## interface of Al0.0625Ga0.9375As0.5625Sb0.4375 with InGaP (93.75% In), coherently strained to (001)-oriented Zn0.5Cd0.5Se
ML-HSE06+SOC results
remark: this method failed a lab check
conduction band discontinuity ΔEc (positive if higher in In0.9375Ga0.0625P): -0.19 eV

## monolayer MoSSe (S side down) on Ni(100)
ML-r2SCAN+rVV10 results
unrelaxed work of separation W_sep: 1.79 J m-2